A fitted model's guesses for known or invented materials (not simulated directly).

* monoclinic Cs4CrAuF8 in P21/c, #14, at 300 kelvin: ML-DFT-r2SCAN isotopically pure lattice thermal conductivity 0.55 W/(m K)
* tetragonal Rb2Na2SeS in P4mm, #99: ML-DFT-r2SCAN mean lattice thermal conductivity with one isotope of each element at 300 K by the Boltzmann equation in r2SCAN 1.44 W/(m K)
* monoclinic Ba6SbP3 in P21/m, #11: ML-r2SCAN+rVV10 mean lattice thermal conductivity with one isotope of each element at 300 K by the Boltzmann equation in r2SCAN 0.92 W/(m K)
* orthorhombic CdSb2 in Pna21, #33, at 300 kelvin: ML-DFT-r2SCAN isotopically pure lattice thermal conductivity 3.16 W/(m K)